These calculated values have been blurred a little, so none is exact

formula  symmetry  system  functional  remark  result
monoclinic HfO2  P21/c, no. 14  defect pair of calcium on the hafnium site and titanium on the hafnium site (Ca_Hf–Ti_Hf)  approximate DFT-HSE06  the host may rearrange around Ca_Hf–Ti_Hf(0); the host may rearrange around Ca_Hf(0)  association energy for neutral pair from neutral constituents (positive = bound) 0.31 eV
α-GaN  -  defect pair of aluminum on the gallium site and sulfur on the nitrogen site (Al_Ga–S_N)  approximate DFT-HSE06  -  association energy for (Al_Ga–S_N)• formed from Al_Ga× + S_N• (positive = bound) 0.09 eV
zincblende AlAs  -  gold interstitial migration, +1 charge state  approximate DFT-r2SCAN  -  migration energy (E_m) for three-dimensional transport 0.28 eV
beta-Si3N4  -  defect pair of boron on the silicon site and hafnium on the silicon site (B_Si–Hf_Si)  approximate DFT-HSE06  some electrons of B_Si–Hf_Si(-2) may be the host's own  (-1/-2) defect level above the top of the valence band 5.35 eV
monoclinic ZrO2  -  hydrogen interstitial migration, -1 charge state  approximate DFT-r2SCAN  -  (1 0 0) in-plane migration barrier 1.78 eV
HfZrO4  Pc  La on Zr's site next to N on O's site, an ordered alloy  approximate DFT-HSE06  -  association energy for (La_Zr–N_O)′′ formed from La_Zr′ + N_O′ (positive = bound) -0.66 eV
alpha-Al2O3  R-3c, no. 167  defect pair of calcium on the aluminum site and calcium on the aluminum site (Ca_Al–Ca_Al)  approximate DFT-HSE06  the host may rearrange around Ca_Al–Ca_Al(+2); the host may rearrange around Ca_Al–Ca_Al(+1)  (+2/+1) defect level below the bottom of the conduction band 8.03 eV
c-Si  -  defect pair of a substitutional gallium atom and a substitutional sulfur atom (Ga_Si–S_Si)  approximate DFT-HSE06  -  (+1/0) defect level below the bottom of the conduction band 0.39 eV
4H-SiC  P63mc, no. 186  defect pair of gallium on the silicon site and vanadium on the silicon site  approximate DFT-HSE06  -  association energy for (Ga_Si–vanadium_Si)′′ formed from Ga_Si′ + vanadium_Si′ (positive = bound) -0.27 eV
BN  F-43m  C on B's site next to a vacancy of N  approximate DFT-HSE06  C_B–v_N can rearrange into a lower defect  (+1/0) defect level below the bottom of the conduction band 2.5 eV
β-Ga2O3  C2/m, no. 12  defect pair of nitrogen on the oxygen site and zinc on the gallium site (N_O–Zn_Ga)  approximate DFT-HSE06  N_O–Zn_Ga(+6) is lower with its parts further apart; N_O–Zn_Ga(+6) may not be converged; the host may rearrange around N_O–Zn_Ga(+4)  (+6/+4) defect level below the bottom of the conduction band 4.26 eV